Estimates for ideal, clean interfaces

Fm-3m HfN(100) on P63/mmc Co(10-10) was studied in ML-r2SCAN+rVV10, where its interfacial work of separation equals 3.3 J/m^2.
Within ML-r2SCAN+rVV10, P-421m AgYTe2(001) on Fm-3m BaTe(100) is found to have an interfacial work of separation of 0.5 J/m^2.